Learned estimates of DFT results

ZnGa2S4 (space group Fd-3m) by ML-DFT (r2SCAN) (remark: without LO-TO splitting) → highest zone-center phonon frequency 387 cm⁻¹
LiEr3In4 (space group Im-3m) by ML-r²SCAN+rVV10 → bulk modulus 62 GPa